Estimates, from a fitted model

# ML-estimated bulk modulus K [GPa]; ML-estimated thermal conductivity [W/m·K]
LiCa₂O₄, 82 3.4
Ga5S6, 38.8 3.7
AlTa₂O, 236 14
Mg₂P, 55 12
GeIrW, 258 7.6
Ag₅GaS₄, 54 0.34
LaFe, 48.4 5.6
Cd5Br2O4, 76 2.8
SnAl₂Te₄, 22.8 0.9
PbTiS₃, 37.7 0.8
Nb₀.₉V₀.₁C₀.₉₆₄, 300 35
SeN₆, 9.5 2.2
Er2Sn4CN6, 80 3.1
Pt3C2S8, 22.5 5.5
Er₀.₁Eu₀.₉PO₄, 129 5.2
Rh₂Sn₂Ba, 61 22